A fitted model's guesses for materials that may not exist (not calculations).

We ran ML-r2SCAN+rVV10 on Sn3Ge3TeAs3Se4 [P21/m, #11] and found that its 66 component of the elastic stiffness tensor in Voigt notation is 23.5 GPa.
We ran ML-r²SCAN on La3Pd2Rh4 [Amm2, #38] and found that its 66 component of the elastic stiffness tensor in Voigt notation is 30.6 GPa.
We ran ML-r²SCAN on Ni5AlGa [P4/mmm, #123] and found that its 66 component of the elastic stiffness tensor in Voigt notation is 110.0 GPa.
When Mg8Sn2Si [C2/m, #12] is calculated with ML-r²SCAN, the 66 component of the elastic stiffness tensor in Voigt notation is 21.8 GPa.